Learned estimates of DFT results for known or invented materials.

According to ML-r2SCAN, AuScAs2 (space group Cmce) has a states at Fermi level of 0.243 per eV per atom. According to ML-r2SCAN, Ta3YIn2O12 (space group C2/c) has a cohesive energy of 6.61 eV/atom. At the ML-r²SCAN+rVV10 level, Ag2TaSe2O (space group P2_1/m) shows an interband ε2 (3 eV) of 8.6. According to ML-r2SCAN, Zr2Pr2O5Te2 (space group I4/mmm) has a vibrational free energy (1000 K) of -314 meV/atom.